Calculated results with some random noise added

## HfZrO4 in Pc, substitutional Sc on the Hf sublattice beside Al substituting for Zr, an ordered alloy
approximate HSE06 results
remark: the host may rearrange around Al_Zr–Sc_Hf(0); Al_Zr–Sc_Hf can rearrange into a lower defect
ε(0/-2) − E_V: 1.49 eV

## wurtzite GaN, first-neighbour pair formed by Mn substituting for Ga and the B-on-Ga substitution
approximate HSE06 results
thermodynamic +2/+1 level above the valence band: 0.8 eV

## bixbyite In2O3, Ti occupying one In site adjacent to the O interstitial
approximate HSE06 results
location of ε(+1/-1) above the valence band edge: 2.32 eV

## α-quartz SiO2, Hf_Si-Cu_i pair
approximate HSE06 results
position of the +2/+1 level above the VBM: 1.42 eV

## Si2N2O in Cmc21, substitutional Al on the Si sublattice paired with P in place of one Si atom
approximate HSE06 results
(0/-2) level measured from the valence band maximum: 4.97 eV

## monoclinic ZrO2, germanium atom occupying a zirconium site next to a missing zirconium atom
approximate HSE06 results
remark: Ge_Zr–v_Zr(-4) may not be converged; Ge_Zr–v_Zr(-6) may not be converged
thermodynamic -4/-6 level above the valence band: 4.19 eV

## C-type Y2O3, Si_Y-Si_Y complex
approximate HSE06 results
remark: the host may rearrange around Si_Y–Si_Y(0)
+2/0 thermodynamic level (from VBM): 4.02 eV

## m-HfO2, In at a site normally held by Hf adjacent to the Ti-on-Hf substitution
approximate HSE06 results
thermodynamic -1/-2 level above the valence band: 4.39 eV

## rhombohedral LaAlO3, N substituting for O with Si at a site normally held by Al as its nearest neighbour
approximate HSE06 results
remark: N_O–Si_Al(+5) may not be converged
ε(+5/+4) − E_V: 0.07 eV

## cubic BN, substitutional C on the B site and interstitial H side by side
approximate HSE06 results
location of ε(+1/0) above the valence band edge: 2.46 eV

## SiGe, ordered as zinc blende (the real alloy is random), P_Ge substitution beside As in place of one Si atom
approximate HSE06 results
remark: As_Si–P_Ge can rearrange into a lower defect
transition level above valence band (+1/0): 0.31 eV

## tetragonal rutile SnO2, nearest-neighbor pair of N replacing an O atom and a Ga_Sn substitution
approximate HSE06 results
remark: Ga_Sn–N_O(+3) has rearranged away from the named sites
thermodynamic +3/-1 level above the valence band: 2.2 eV

## α-Al2O3, Y on Al's site next to a vacancy of O
approximate HSE06 results
transition level above valence band (0/-1): 6.9 eV

## HfSiO4 in I41/amd, vacancy on the Si site
approximate HSE06 results
remark: v_Si(0) can rearrange into a lower defect; v_Si can rearrange into a lower defect
position of the 0/-1 level above the VBM: 2.06 eV

## 4H-SiC, chlorine replacing a carbon atom paired with phosphorus on the silicon site
approximate HSE06 results
+1/0 ionization level above the VBM: 3.34 eV

## quartz-type GeO2, Al_Ge-P_Ge complex
approximate HSE06 results
ε(+1/0) above the valence band maximum: 0.81 eV